ML-r2SCAN+U predicts that NH4FeLaP2O8(OH) (space group P21/c, #14) has an elastic constant (C66) of 34.8 GPa.
ML-DFT-r2SCAN gives RbCdGaF6 (space group Imma) an elastic constant (C66) of 23.8 GPa.
ML-DFT-r2SCAN gives Y2Ga2ZnSi (space group Amm2) an elastic constant (C66) of 80.9 GPa.
ML-r2SCAN+U gives Mg2VP8O26 (space group C2/m) an elastic constant (C66) of 28.2 GPa.
ML-DFT-r2SCAN gives NbN2 (space group I41md, #109) an elastic constant (C66) of 110.9 GPa.
ML-r2SCAN+U predicts that Sr14NiCrO16 (space group Pc, #7) has an elastic constant (C66) of 54.7 GPa.
ML-DFT-r2SCAN gives MgYNaSe2S (space group Cmcm, #63) an elastic constant (C66) of 20.9 GPa.
ML-DFT-r2SCAN predicts that ordered LaGa0.5Al0.5 (space group P21/m, #11) has an elastic constant (C66) of 31.2 GPa.